The (011) surface of BaSbF5 (space group Pbcm) (from the bulk band edges) was studied in ML-r²SCAN, where its ionization energy equals 6.90 eV.

Within ML-r2SCAN+rVV10, a (011)-oriented RbCuBr3 surface (space group C2221, No. 20) (from the bulk band edges) is found to have an ionization energy of 6.35 eV.

The (10-10) surface of TlGeAsO6 (space group P321) (from the bulk band edges) was studied in ML-r2SCAN+U, where its ionization energy equals 8.68 eV.

The (10-1) surface plane of yttrium orthosilicate (Y2SiO5) (space group C2/c, No. 15) (from the bulk band edges) was studied in ML-HSE, where its ionization energy equals 8.04 eV.

a (001)-oriented Li2PbMgSn2O8 surface (space group P43212, No. 96) (from the bulk band edges) was studied in ML-r2SCAN+U, where its ionization energy equals 6.88 eV.

Within ML-HSE, a (1-11)-oriented La2PdSiO6 surface (space group P1, No. 1) (from the bulk band edges) is found to have an ionization energy of 6.14 eV.

a (11-20)-oriented RbNaTlBi surface (space group R3m, No. 160) (from the bulk band edges) was studied in ML-HSE, where its ionization energy equals 3.10 eV.

a (110)-oriented SrHf2O5 surface (space group C2/c, No. 15) (from the bulk band edges) was studied in ML-HSE, where its ionization energy equals 7.05 eV.

The (111) surface plane of monocalcium aluminate (CaAl2O4) (space group Ibca, No. 73) (from the bulk band edges) was studied in ML-HSE, where its ionization energy equals 6.80 eV.

Within ML-HSE, a (010)-oriented Pd2C2O7 surface (space group C2/c, No. 15) (from the bulk band edges) is found to have an ionization energy of 8.09 eV.

a (110)-oriented Ca3Pd2O7 surface (space group Cmc21, No. 36) (from the bulk band edges) was studied in ML-r2SCAN+U, where its ionization energy equals 5.72 eV.

a (100)-oriented AgAuF7 surface (space group Pnma, No. 62) (from the bulk band edges) was studied in ML-HSE, where its ionization energy equals 10.24 eV.

Within ML-HSE, the (0001) surface of Ho2O2(CN2) (space group P-3m1) (from the bulk band edges) (remark: 4f levels left out) is found to have an ionization energy of 6.78 eV.

Within ML-r²SCAN, a (0001)-oriented TlIr2Se3 surface (space group P-3m1, No. 164) (from the bulk band edges) is found to have an ionization energy of 4.07 eV.

The (0001) surface of Ba3Sc2UO9 (space group P-3m1) (from the bulk band edges) was studied in ML-r²SCAN, where its ionization energy equals 4.11 eV.

Within ML-r2SCAN+rVV10, the (101) surface of Ca3TiS5 (space group I4/mcm) (from the bulk band edges) is found to have an ionization energy of 5.57 eV.

The (11-20) surface of Sr3MgPtO6 (space group R-3c) (from the bulk band edges) was studied in ML-r2SCAN+U, where its ionization energy equals 3.29 eV.

a (20-1)-oriented CuGaTeSe surface (space group Cc, No. 9) (from the bulk band edges) was studied in ML-HSE, where its ionization energy equals 5.30 eV.

Within ML-HSE, the (102) surface of BeSn9Ge3PdSe14 (space group I-42m) (from the bulk band edges) is found to have an ionization energy of 4.94 eV.

Within ML-HSE, the (10-1) surface plane of iron(II) dithionate (FeS2O6) (space group P-1, No. 2) (from the bulk band edges) is found to have an ionization energy of 6.72 eV.

a (0001)-oriented Cs3Nb2Cl9 surface (space group P63/mmc, No. 194) (from the bulk band edges) was studied in ML-r2SCAN+rVV10, where its ionization energy equals 4.25 eV.

a (102)-oriented La3TiO5(OH)3 surface (space group P21/m, No. 11) (from the bulk band edges) was studied in ML-HSE, where its ionization energy equals 6.49 eV.

The (010) surface of Mg2ErBr7 (space group P21/c) (from the bulk band edges) was studied in ML-r2SCAN+rVV10 (remark: 4f levels left out), where its ionization energy equals 7.61 eV.

The (0001) surface of CaNi(CO3)2 (space group R-3) (from the bulk band edges) was studied in ML-r2SCAN+U, where its ionization energy equals 6.68 eV.